Estimates, from a fitted model

For each compound: ML-estimated a-axis length [Å]; ML-estimated Young's modulus [gigapascals]; ML-estimated highest zone-centre phonon frequency [cm⁻¹]; ML-estimated Debye temperature Θ_D [kelvins]
Cr0.7Ir0.3F3 (R-3c) = 5.34 81 660 350
LaSb3 (Pm-3m) = 4.64 71 150 210
SmHI (P4/nmm) = 4.11 46.6 860 190
Co2Sr (Fd-3m) = 7.3 69 230 240
SrSn0.49Hf0.51O3 (I4/mcm) = 6.4 212 790 470
NaCaMn2H7 (Fd-3m) = 7.9 79 1600 480
GeIn2Mo5 (I4/mcm) = 8.3 224 310 340
Fe3Ru (P63/mmc) = 3.01 271 270 460
Cu4Re3MnBa8O24 (Pm-3m) = 5.94 142 750 330
Ho2Ni0.95P0.25Si2.7 (P6/mmm) = 6.8 181 430 420
Nd4Mg (P63/mmc) = 4.57 44.3 150 170
double half-Heusler InNi2Ti2Sb = 6.4 161 280 380
ScIr3 (Pm-3m) = 3.85 319 240 330
SmHCl (P4/nmm) = 3.96 73 870 290
LuO (Fm-3m) = 4.76 233 370 340
Ce2Re3Ge5 (P4/mnc) = 9.9 164 300 260
Zr9Ni1.94S0.06P4 (P4/mbm) = 8.6 197 380 370
Cs2CdSnSe4 (I-42m) = 8.5 24.4 240 140
TiScSi2Ir2 (P-62m) = 8.7 253 450 380
Al3Hf2C4 (P63mc) = 3.29 353 770 610
Ba5GeH5 (P-6m2) = 7.3 36.5 710 210
ErFe3B2 (P-3) = 5.34 241 630 470
FeNd3BSe7 (P63) = 10.8 68 500 230
Zr5O3 (P63/mcm) = 6.7 229 470 430
YbEuGe4O7 (P63mc) = 7.5 88 730 320
Al2Pd (I41/acd) = 7.1 128 330 370
N0.1Ni0.9CoP (P-62m) = 7.0 205 490 440
GaMnCsF6 (Fd-3m) = 10.2 62 590 300
W2InCsO8 (P-3m1) = 6.27 44.1 990 220
Zn0.8Ga0.2 (P63/mmc) = 5.65 94 220 300
EuPd1.98Au0.02Si2 (I4/mmm) = 4.22 123 350 270
ZnZrHo (I4/mmm) = 3.96 93 190 250